{"compound": "Pd4TiMg3", "space_group": "P4/mmm", "method": "ML-r2SCAN meta-GGA", "root-mean-square Fermi velocity [×10⁵ m/s]": 4.99}
{"compound": "NiSr2Ge2", "space_group": "C2/m", "method": "ML-r2SCAN meta-GGA", "smallest eigenvalue of the unscreened plasma frequency tensor [eV]": 1.69}
{"compound": "H3AgN4O12", "space_group": "R32", "method": "ML-r²SCAN + SOC", "spin-orbit-induced spin splitting in the conduction band [meV]": 0.2}
{"compound": "CoSbF5", "space_group": "C2/c", "system": "(40-1) slab, from the bulk band edges", "method": "ML-HSE06 hybrid DFT", "electron affinity χ [eV]": 2.92}